Output of a DFT surrogate for known or invented materials (not calculations).

| compound | space group | theory | remark | result |
|---|---|---|---|---|
| tetragonal AgIn5Se8(001)/tetragonal In2S3(001) heterojunction | - | ML-r2SCAN+rVV10 with HSE06 band edges | - | VBO (AgIn5Se8 relative to In2S3) 0.4 eV |
| Sb(0001) on Ga-ended Ti2GaC(0001) (211 MAX structure) | - | ML-r2SCAN+rVV10 | this method failed a lab check | interface separation energy 0.8 J m⁻² |
| a-SiO2/(Eu,Sr)Ox/a-HfO2 (Eu:Sr = 75:25 in the interlayer) | - | ML-DFT (r2SCAN) | a learned potential made the glass; this method failed a lab check; the HfO2 is largely crystalline | threshold-voltage change (ΔVTH) -0.62 V |
| TiNi4Sc3 | P4/mmm, no. 123 | ML-DFT (r2SCAN) | - | shear modulus G 50 GPa |